At the ML-DFT-r2SCAN level, La4Y6Ga25Rh15 (Amm2) shows a reflectance at 450 nm of 49 %.

According to ML-r2SCAN+rVV10, YbMg2Bi2 (P-3m1) has a reflectance at 450 nm of 46 %.

At the ML-DFT-r2SCAN level, Pt7AgBi2Sb2 (I4/mmm) shows a reflectance at 450 nm of 61 %.

At the ML-r2SCAN+rVV10 level, SrAgAs (I4_1md) shows a reflectance at 450 nm of 41 %.

According to ML-DFT-r2SCAN, LaNi5Ge2 (Immm) has a reflectance at 450 nm of 47 %.

At the ML-DFT-r2SCAN level, PdGaAuAl (F-43m) shows a reflectance at 450 nm of 63 %.

At the ML-DFT-r2SCAN level, Sn4PdAg5 (C2/m) shows a reflectance at 450 nm of 66 %.

At the ML-DFT-r2SCAN level, Sc5Mg4Ag (P4/mmm) shows a reflectance at 450 nm of 49 %.

According to ML-DFT-r2SCAN, Sc4NiCu (P4/mmm) has a reflectance at 450 nm of 41 %.

According to ML-DFT-r2SCAN, MnPtAg2 (P4/mmm) has a reflectance at 450 nm of 58 %.

At the ML-DFT-r2SCAN level, Ba2AlGaGe2Pd4 (P-4m2) shows a reflectance at 450 nm of 41 %.

At the ML-DFT-r2SCAN level, MgSc5Al4 (P4/mmm) shows a reflectance at 450 nm of 56 %.